* GeTi4N5 [I4/m]: ML-GGA-PBEsol electrical resistivity at 300 K 33.1 micro-ohm cm
* PrH2 [Cm]: ML-r²SCAN electrical resistivity at 300 K 32.8 micro-ohm cm